Estimates for ideal, clean interfaces

ML-predicted r2SCAN+rVV10 gives P-6m2 NbN(10-10) on Pnma ZrGe(001) a separation work of 1.78 J m-2.
ML-predicted r2SCAN+rVV10 gives R-3m LiPb(10-11) on P-6m2 InSe(0001) (remark: this method failed a lab check: work of separation) a separation work of 0.64 J m-2.